Ba2HfF2 (space group I4/mmm) was studied in ML-r²SCAN, where its energy of formation equals -2.32 eV per atom.

the ZrAg/InP(001) interface was studied in ML-r²SCAN, where its interface energy equals -1.11 J/m².

Within ML-r²SCAN, trigonal LiScGeN₂ (space group P3m1, No. 156) is found to have an estimated band gap of 1.11 eV.

Within ML-HSE, interstitial H in CuSCN (space group P63mc) (remark: further charges may be stable) is found to have a transition level above valence band (0/-1) of 1.06 eV.

Within ML-r²SCAN, the LaOs₂/InAs(001) interface is found to have an interface energy of -1.14 J/m².

the (130) orthorhombic Zr₄CrN₂ surface (space group Cmcm, No. 63) was studied in ML-r²SCAN, where its work function equals 3.58 eV.

Within ML-r2SCAN+rVV10, NaMgAgGeTe4 (space group P-1) is found to have a mean lattice thermal conductivity with one isotope of each element at 300 K by the Boltzmann equation in r2SCAN of 0.44 W/(m K).

monoclinic Mn₂In₂GaCu₆ (space group P2₁/c, No. 14) was studied in ML-r²SCAN, where its estimated band gap equals 0.00 eV.

amorphous Si₀.₇₉B₀.₁₁Al₀.₀₇Ti₀.₀₃O₁.₇₄₃N₀.₁₁₁ was studied in ML-r2SCAN+rVV10 (remark: a learned potential made the glass), where its density equals 2.27 g/cm³.

Within an ML model of a dielectric-dependent hybrid with spin–orbit coupling, the β-Al₀.₇₅Ga₁.₂₅O₃/β-Al₀.₇₅In₀.₂₅GaO₃ heterojunction on a (010) β-Ga₂O₃ substrate (remark: this method failed a lab check) is found to have a hole barrier from the first layer into the second of 0.00 eV.

Within ML-r2SCAN+rVV10, AlGeO2 (space group R-3m) is found to have a shear modulus of 101 GPa.

monoclinic Li₂MnCl₄ (space group P2/m, No. 10) was studied in ML-HSE, where its electronic permittivity equals 2.99.